Surrogate-model predictions

estimated r2SCAN predicts that the -1 state of As interstitial in ZnTe in F-43m (zinc-blende) has a hopping barrier for long-range diffusion of 0.6 eV.

ML-HSE06 gives a complex of selenium replacing a carbon atom and a carbon atom at an interstitial site in diamond (remark: shallow levels aren't counted) a ε(+1/0) above the valence band maximum of 1.45 eV.

surrogate r2SCAN predicts that the As_Ir–V_Ir complex in Ir (fcc) has a hopping barrier for long-range diffusion of 1.95 eV.

ML-predicted HSE06 predicts that a nearest-neighbor pair of a N interstitial and Ca replacing an Al atom in wurtzite AlN in P63mc has a binding energy (attraction positive) for Ca_Al(0) + N_i(+1) → Ca_Al–N_i(+1) of 1.24 eV.

surrogate HSE06 gives substitutional Ge on the Zn sublattice beside Cl at an O site in wurtzite ZnO (remark: shallow levels aren't counted) a transition level for +3/+1 relative to the VBM of 1.71 eV.

surrogate HSE06 gives the first-neighbour pair formed by one Ge atom in place of a host Cd atom and Be occupying one Cd site in zinc-blende CdTe a binding energy (positive if they attract) (Be_Cd(0) + Ge_Cd(+2) → Be_Cd–Ge_Cd(+2)) of 0.07 eV.

ML-estimated HSE06 predicts that a beryllium atom occupying an aluminum site paired with a copper interstitial in α-Al2O3 in R-3c (remark: shallow levels aren't counted) has a location of ε(+2/+1) above the valence band edge of 1.18 eV.

ML-estimated HSE06 gives a nearest-neighbor pair of a Si_Ga substitution and a Ca_Ga substitution in β-Ga2O3 in C2/m a binding energy (positive if they attract) (Ca_Ga(-1) + Si_Ga(+1) → Ca_Ga–Si_Ga(0)) of 0.56 eV.

ML-estimated HSE06 gives Mg at a site normally held by In directly beside Ga on the P sublattice in zinc-blende InP a pair binding energy at total charge -1 of 0.24 eV.

ML-predicted HSE06 predicts that substitutional S on the O site directly beside P at a site normally held by O in cubic Sc2O3 in Ia-3 (remark: shallow levels aren't counted) has a E(+7/+5) − E_VBM of 1.15 eV.

surrogate HSE06 predicts that Mn migration by the interstitial mechanism in GaSb in F-43m (zinc-blende, charge +1) has a rate-limiting migration barrier of 0.62 eV.

surrogate HSE06 gives Ag replacing a Ga atom paired with a Ni_i interstitial in zinc-blende GaP in F-43m (remark: shallow levels aren't counted) a E_C − ε(0/-1) of 1.32 eV.

estimated HSE06 gives a Bi_Si substitution paired with an iron atom at an interstitial site in silicon a binding energy (positive if they attract) (Bi_Si(+1) + Fe_i(0) → Bi_Si–Fe_i(+1)) of 0.03 eV.

ML-estimated HSE06 predicts that a complex of substitutional Ta on the Ga sublattice and a Be atom at an interstitial site in wurtzite GaN in P63mc has an energy released by the reaction Ta_Ga(0) + Be_i(+2) + e⁻ → Ta_Ga–Be_i(+1) of 0.79 eV.

surrogate HSE06 predicts that an extra Li atom between lattice sites paired with the Li-on-B substitution at nearest-neighbour distance in zinc-blende BAs has a binding energy when E_F lies at the valence band's top of 0.81 eV.

ML-estimated HSE06 gives Li on Zr's site next to Na on Zr's site in monoclinic ZrO2 (remark: shallow levels aren't counted) a transition level above valence band (-2/-4) of 1.98 eV.

ML-estimated HSE06 predicts that strontium replacing a magnesium atom next to a Be_i interstitial in MgO in Fm-3m has a binding energy (positive if they attract) (Sr_Mg(0) + Be_i(+2) → Sr_Mg–Be_i(+2)) of 0.11 eV.

ML-estimated HSE06 predicts that F on Si's site next to W on Si's site in 4H-SiC (remark: shallow levels aren't counted) has a ε(+1/0) − E_V of 1.7 eV.

ML-estimated r2SCAN predicts that Si(i) in charge state 0 in InGaZnO4 (ordered crystalline) has an energy barrier for diffusion (excluding formation) of 0.92 eV.

ML-r2SCAN predicts that Ge atom at an interstitial site in charge state +2 in bulk 2H-WSe2 has a migration barrier of 1.44 eV.

surrogate r2SCAN gives Ta substituting In and migrating via a In vacancy in the -1 charge state in In2O3 in Ia-3 (bixbyite) a migration barrier of 3.18 eV.

ML-predicted r2SCAN gives vacancy-mediated Nb diffusion in ZrN in Fm-3m (rock-salt, on Zr's site, paired with a vacancy of Zr) a long-range migration barrier of 4.09 eV.

ML-estimated HSE06 predicts that mobile interstitial Co, q = +2 in LiTaO3 in R3c (rhombohedral) has a long-range migration barrier of 1.72 eV.

ML-estimated HSE06 predicts that interstitial O diffusion in AlAs in F-43m (zinc-blende, charge -2) has an energy barrier for diffusion (excluding formation) of 2.11 eV.